Surrogate-model predictions for possibly hypothetical materials.

We ran ML-DFT (r2SCAN) on largely disordered AlTl on amorphous Al2O3 (remark: a learned potential made the glass) and found that its unrelaxed work of separation is 1.09 J/m².
When a-B–C–N–H (25 at.% B, 17 at.% C, 12 at.% N and 46 at.% H, mass density 1.889 g cm⁻³) is calculated with ML-r2SCAN+rVV10 (remark: a learned potential made the glass), the Young's modulus is 133 GPa.
When NpB2O6 (C2) is calculated with ML-r2SCAN+rVV10, the shear modulus is 27.6 GPa.
We ran ML-DFT (r2SCAN) on Cs2NaAlH6 (R-3m) and found that its formation energy is -0.31 eV per atom.
We ran ML-DFT (r2SCAN) on Rb3AlInAsF10 (C2) and found that its shear modulus is 11.8 GPa.
We ran ML-HSE06+SOC on the Si0.53125Ge0.46875/Si0.5Ge0.5 heterojunction (substrate: Si(110)) (remark: this method failed a lab check) and found that its electron barrier from the first layer into the second is 0.00 eV.
When an isolated Ag solute atom in W is calculated with ML-DFT (r2SCAN), the heat of solution from its element is 2.68 eV.
We ran ML-DFT (r2SCAN) on InTi6O4N4 (#121) and found that its bulk modulus is 156 GPa.